Machine-learning estimates for materials that may not exist

[ML-r2SCAN0] F48Ge7HfSn8 [Fmmm, No. 69]: volume = 16.8 A^3/atom
[ML-r2SCAN+rVV10] Cs10SnGe5Pb4 [I-4]: volume = 43.2 A^3/atom
[ML-r²SCAN] Be2NSc3V [P3m1, No. 156]: volume = 14.8 A^3/atom
[ML-r²SCAN] Co6MnO24ZnZr8 [R3, No. 146]: volume = 11.4 A^3/atom
[ML-r2SCAN+rVV10] Au6CeY [P4/mmm, No. 123]: volume = 20.4 A^3/atom
[ML-r²SCAN] B6MnOs2 [Pmmn, No. 59]: volume = 8.59 A^3/atom
[ML-r²SCAN] Ca15Al4Ga [P4/mmm]: volume = 32.1 A^3/atom
[ML-r²SCAN] CGaNSi [P3m1, No. 156]: volume = 10.7 A^3/atom
[ML-r²SCAN] In2O6Pu [Pnnm, No. 58]: volume = 14.5 A^3/atom
[ML-r²SCAN] Ca9Co4Ru3Pt2 [P41]: volume = 22.5 A^3/atom
[ML-HSE06] MgHf(ScO3)2 [R-3]: volume = 11.6 A^3/atom
[ML-HSE06] Fe2O6Se [P42/mnm, No. 136]: volume = 9.80 A^3/atom